Surrogate-model predictions

{"compound": "Fm-3m ScS(100) on Pmc21 AlGaN2(010) [wurtzite (10-10)]", "method": "ML-estimated r2SCAN+rVV10", "remark": "this method failed a lab check: work of separation", "separation work [J m⁻²]": 1.4}
{"compound": "La₂O₂S(0001)/Tl₂PtCl₆(110) junction", "method": "ML-estimated r2SCAN+rVV10", "separation work [J m⁻²]": 0.3}
{"compound": "P-3m1 TiTe2(0001) on C2/c Ba2ZnO3(001)", "method": "ML-estimated r2SCAN+rVV10", "remark": "this method failed a lab check: work of separation", "separation work [J m⁻²]": 0.4}
{"compound": "R-3m RbLuO2(10-14) on P41212 TeO2(110)", "method": "ML-estimated r2SCAN+rVV10", "separation work [J m⁻²]": 1.3}
{"compound": "Pt₂Si(101)/BaSiO₃(001) junction", "method": "ML-estimated r2SCAN+rVV10", "remark": "this method failed a lab check: work of separation", "separation work [J m⁻²]": 0.7}
{"compound": "Y(0001) on an Al-terminated Ti₃AlC₂(0001) substrate", "method": "ML-estimated r2SCAN+rVV10", "remark": "this method has passed no lab check, and failed one on pairs that react", "ideal work of separation (W_sep) [J m⁻²]": 3}
{"compound": "NiSi₃P₄(100)/BaO₂(001) junction", "method": "ML-estimated r2SCAN+rVV10", "separation work [J m⁻²]": 1.6}
{"compound": "Pm-3n Nb3Pt(111) on P42/nmc ZrO2(101)", "method": "ML-estimated r2SCAN+rVV10", "remark": "this method failed a lab check: work of separation", "separation work [J m⁻²]": 2.4}
{"compound": "P-62m TaN(11-20) on Pm-3m LaCd(100)", "method": "ML-estimated r2SCAN+rVV10", "separation work [J m⁻²]": 3.3}
{"compound": "AgCu₂PS₄(010)/Bi₂Te₂S(0001) junction", "method": "ML-estimated r2SCAN+rVV10", "separation work [J m⁻²]": 0.3}
{"compound": "Pm-3m BaMoO3(100) on P6/mmm BaAg5(10-10)", "method": "ML-estimated r2SCAN+rVV10", "separation work [J m⁻²]": 1.4}
{"compound": "NiAl(110)/Al(111) junction", "method": "ML-estimated r2SCAN+rVV10", "separation work [J m⁻²]": 2.5}